Output of a DFT surrogate for possibly hypothetical materials.

[ML-r²SCAN] HfNiP (space group P4/nmm, tetragonal), paired Hf-on-Ni and Ni-on-Hf antisites, charge: 0: site-exchange energy for two neighboring atoms = 3.89 eV
[ML-HSE06] Ga₃ScN₄ (space group Cm, monoclinic): estimated VBM–CBM gap = 3.45 eV
[ML-HSE06 on a learned potential's paths] InSbO₄ (space group P2₁/c, monoclinic), In vacancy diffusion, ion charge: 1, path: the easiest: migration energy barrier = 2.32 eV
[ML-r²SCAN] SrHoCo₄B₄ (space group Pmm2, orthorhombic), (012) surface: surface formation energy = 1.84 J m⁻²
[ML-r²SCAN] Pd₃Ga₇ (space group Im3̄m, cubic), neutral Pd vacancy (V_Pd), Pd-rich: formation energy = 2.07 eV
[ML-r2SCAN+rVV10] LiAl₂Zn₂FeSe₇ (space group R3m, rhombohedral): electron effective mass m* = 5.7 m_e
[ML-r²SCAN] a-SiO₂/a-HfO₂ heterostructure with a ternary oxide interlayer of 75 cation% B and 25 cation% Be (remark: a learned potential made the glass; this method failed a lab check; the HfO2 is largely crystalline): ΔVT = -0.054 V
[ML-r2SCAN+rVV10 with HSE06 band edges] P-3m1 Pr2O2Se(0001) on R-3m Bi2Se3(0001) (remark: 4f levels left out): valence band step from the substrate to the film = 0.78 eV
[ML-r2SCAN+rVV10] amorphous As29Ge7Sb6Te58 (remark: a learned potential made the glass): formation energy = 0.09 eV/atom
[ML-r2SCAN+rVV10] amorphous 87HfO₂·13B₂O₃ (remark: a learned potential made the glass): gravimetric density = 8.18 g/cc
[ML-r2SCAN+rVV10] AlV₄Bi₄Te₄ (space group C2/m, monoclinic): heat of formation = -0.29 eV/atom
[ML-r²SCAN] InNbO3 (space group C2/m): heat of formation = -2.29 eV/atom
[ML-r²SCAN] Mg₄Ru₅P₂ (space group Pbam, orthorhombic), (130) surface: vacuum work function = 4.13 eV
[ML-HSE06] MoSeS (space group P6₃mc, hexagonal), Zn substituting for S (Zn_S) (remark: further charges may be stable): trap level Et − Ev (+/0) = 0.34 eV
[ML-r2SCAN+rVV10 with HSE06 band edges] bct indium(001) on L-Mg₂NF(100) (remark: this method failed a lab check): Schottky barrier to the conduction band = 1.43 eV
[an ML model of the study of adsorption in HSE06 (starting from r2SCAN's structures)] ScIn5 (space group P-62m), (0001) surface: E_ads of CO (HSE06) = -0.76 eV
[ML-r²SCAN] NaCu₂Ga₃ (space group P4₁2₁2, tetragonal): heat of formation = -0.12 eV/atom
[ML-HSE06 + spin-orbit coupling] interface of Mg₀.₈₇₅Hg₀.₁₂₅Se with Hg₀.₀₆₂₅Zn₀.₉₃₇₅Se₀.₉₃₇₅Te₀.₀₆₂₅, (001) orientation, at the in-plane lattice constant of ZnSe (remark: this method failed a lab check): conduction band step from the first layer to the second layer = -0.05 eV
[ML-r2SCAN+rVV10] Ba₈Sb₄H₂O (space group I4/mmm, tetragonal), (112) surface, from the bulk band edges: valence band maximum below the vacuum level = 2.36 eV
[ML-r2SCAN+U] V₂In₂Ni₃Ge₃O₁₀ (space group P1̄, triclinic), (101̄) surface: surface formation energy = 0.44 J m⁻²
[ML-r²SCAN] Ca₂La₂Mg₂SbPO₁₂ (space group P1̄, triclinic): rigidity modulus = 80 GPa
[ML-r²SCAN] Er₃Ni₆Ga₂ (space group Im3̄m, cubic) (remark: 4f levels left out): estimated VBM–CBM gap = 0.00 eV
[ML-r²SCAN] ZnBe₃O₄ (space group Pmn2₁, orthorhombic) (remark: without LO-TO splitting): highest-frequency Γ mode without LO–TO splitting = 866 cm^-1
[ML-r²SCAN] Ru₂B₃/4H-SiC(0001) metal-semiconductor junction: interfacial energy = 1.21 J m⁻²
[ML-r2SCAN+U] CuBe₄CoO₆ (space group P6₃/mmc, hexagonal): electron effective mass m* = 1.90 m_e
[ML-r²SCAN] BaTiN₂ (space group Pna2₁, orthorhombic): estimated VBM–CBM gap = 2.15 eV
[ML-r²SCAN] Ca8Nb16O31 (space group I4/m): estimated VBM–CBM gap = 0.51 eV
[ML-r2SCANh] Hf₂₁Mo₃C₁₅O₂₀ (space group Pbca, orthorhombic): estimated VBM–CBM gap = 0.23 eV
[ML-r²SCAN] Ag2SiO3 (space group P212121), (011) surface: surface formation energy = 0.70 J m⁻²
[ML-r²SCAN] CaAlSiN₃ (space group P2₁, monoclinic): electron effective mass m* = 1.11 m_e
[ML-r2SCAN+U] Li₂Cd₅MnO₈ (space group Immm, orthorhombic): bulk elastic modulus = 134 GPa
[ML-r2SCAN+rVV10] MgSn₂As₂ (space group I4₁/amd, tetragonal): rigidity modulus = 20.0 GPa